| Compound | Symmetry | System | Theory | Remark | Result |
|---|---|---|---|---|---|
| chromium rhenium nitride CrRe2N2 | P63/mmc | (10-10) surface | ML-DFT-r2SCAN | - | vacuum work function 5.10 eV |
| a-Ga–Ge–Si–Se (5 at.% Ga, 13 at.% Ge, 8 at.% Si and 74 at.% Se) | - | - | ML-r2SCAN+D3 | a learned potential made the glass | ΔE_form -0.21 eV/atom |
| Gd3ZnAlS7 | P63 | - | ML-DFT-HSE06 | - | optical dielectric constant 6.07 |
| film of ErH2 on Ge(111) | - | - | ML-DFT-r2SCAN | - | interface energy per unit area 0.36 J/m^2 |
| NaBr(100) on top of AlInN2(100) [wurtzite (11-20)] | - | - | ML-r2SCAN+rVV10 with HSE06 band edges | - | VBO (NaBr − AlInN2) -1.99 eV |
| Pt(110) on KErTe2(10-14) | - | - | ML-r2SCAN+rVV10 with HSE06 band edges | this method failed a lab check; 4f levels left out | n-SBH 0.97 eV |
| NaHfSiO4 | Cmcm | neutral O vacancy, O-rich | ML-r2SCAN+U | - | formation enthalpy 5.81 eV |
| C30H30N2O16Y2 | P-1 | - | ML-r2SCAN+rVV10 | - | predicted E_gap 3.44 eV |